Formula  Space group  Functional  Remark  Fractional change in magnetic moment per fractional change in volume
OsRhGe2  Pmc21  ML-r2SCAN  -  3.05
Y2MoGa3  R-3m  ML-r2SCAN  -  3.43
Cr2ZrWO8  C2/m  ML-r2SCAN+U  -  0.26
RhMn2Ni9  P4/mmm  ML-r2SCAN  -  0.65
ZnIn3GeIr6Au13  Amm2  ML-r2SCAN  -  3.54
Sr8Nb4RuS18  Fm-3m  ML-r2SCAN  -  0.69
MgCr2Cl12  P-1  ML-r2SCAN+U+rVV10  -  0.16
Ba2FeAsSe5  P1  ML-r2SCAN+rVV10  -  0.13
CoPd7  P-6m2  ML-r2SCAN  -  0.23
Ca3RuN3  P63/m  ML-r2SCAN  -  0.54
Ba9In6Sn3SbMo2O35  P-31m  ML-r2SCAN+U  -  0.45
NiMn3Cr8Se16  R3m  ML-r2SCAN  -  0.41
K6MnTe4  P63mc  ML-r2SCAN  -  0.01
La6Co2Ni2PtAu  P3m1  ML-r2SCAN  -  1.47
RbBaFeO3  Cc  ML-r2SCAN+U  -  0.07
Ba3SmOs2O9  P63/mmc  ML-r2SCAN  4f moments left out  0.37
BaNa2DyMn2N2O11  P-3m1  ML-r2SCAN+U  4f moments left out  0.14
Ag2NiTi2Se6  P-31m  ML-r2SCAN  -  0.42
CeCuN2  P4/nmm  ML-r2SCAN  -  1.47
ScCoNi4  Cmmm  ML-r2SCAN  -  0.91
C14H14NiN10  P21/c  ML-r2SCAN+rVV10  -  -0.02
CaV6Pt2SeO22  P3m1  ML-r2SCAN  -  0.06
ordered Ba1.5Ca1.5RuN3  P63/mmc  ML-r2SCAN  -  0.74
BaCa2NbZn2Ni9  I-42m  ML-r2SCAN  -  4.37